compound, symmetry, functional, remark, highest optical phonon frequency at Γ [cm-1]
CuSm2CsS4, Cmcm, ML-r2SCAN+rVV10, without LO-TO splitting, 328
W4Sr7O19, C2/m, ML-r2SCANh, without LO-TO splitting, 913
BiCa3O3Br3, Pnma, ML-DFT-r2SCAN, without LO-TO splitting, 626
cubic perovskite CaTlF3, -, ML-DFT-r2SCAN, without LO-TO splitting, 386
Zn3Te2O, P3m1, ML-r2SCAN+rVV10, without LO-TO splitting, 417
Pd4LaSb2, P4_2/mnm, ML-DFT-r2SCAN, without LO-TO splitting, 190
CdTl2Cl4, I4/mmm, ML-r2SCAN+rVV10, without LO-TO splitting, 257
ZrSc3C2, R-3m, ML-DFT-r2SCAN, without LO-TO splitting, 538
Er15Ti5Te4, Ia-3d, ML-r2SCAN+rVV10, without LO-TO splitting, 222
Sc5Ge3, P63/mcm, ML-DFT-r2SCAN, without LO-TO splitting, 305
RuSnGa2Ta2O12, Pna2_1, ML-r2SCAN+rVV10, without LO-TO splitting, 856
ZrCu2Bi2S4, C2/m, ML-DFT-r2SCAN, without LO-TO splitting, 315
AlCo3, C2/m, ML-DFT-r2SCAN, without LO-TO splitting, 347
Ba2GdRuO6, Fm-3m, ML-DFT-r2SCAN, without LO-TO splitting, 767
SrBaSb3, Pnna, ML-r2SCAN+rVV10, without LO-TO splitting, 166
WScSi, Pnma, ML-DFT-r2SCAN, without LO-TO splitting, 401